Machine-learning estimates, not calculations

At the ML-estimated HSE06 level, the 1NN complex of W substituting for Al with the S-on-N substitution in wurtzite AlN (remark: shallow levels aren't counted) shows a ε(-1/-2) − E_V of 5.41 eV.
According to ML-HSE06, one Mn atom in an interstitial position paired with a single O interstitial at nearest-neighbour distance in wurtzite GaN (P63mc) (remark: shallow levels aren't counted) has a transition level above valence band (0/-1) of 2.68 eV.
According to surrogate HSE06, Mg substituting for Zr immediately neighbouring a single Te atom replacing O in monoclinic ZrO2 (remark: shallow levels aren't counted) has a 0/-2 ionization level above the VBM of 2.53 eV.
According to ML-HSE06, aluminum replacing a hafnium atom next to a hafnium vacancy in monoclinic HfO2 (remark: shallow levels aren't counted) has a transition level above valence band (0/-1) of 1.23 eV.
At the ML-estimated HSE06 level, the F_As-Si_Ga pair in cubic GaAs (remark: shallow levels aren't counted) shows a ε(-1/-3) above the valence band maximum of 1.34 eV.
According to ML-predicted HSE06, the Na_Mg-C_i complex in rock-salt MgO (remark: shallow levels aren't counted) has a ε(-1/-2) above the valence band maximum of 5.21 eV.
According to ML-predicted HSE06, Cu at an interstitial site next to interstitial F in bixbyite In2O3 (remark: shallow levels aren't counted) has a transition level above valence band (+1/0) of 1.79 eV.
According to ML-HSE06, strontium substituting for hafnium paired with tungsten substituting for hafnium in Hf0.5Zr0.5O2 in hafnia's polar orthorhombic form, with Hf and Zr in alternate (001) planes (remark: shallow levels aren't counted) has a ε(-2/-3) − E_V of 5 eV.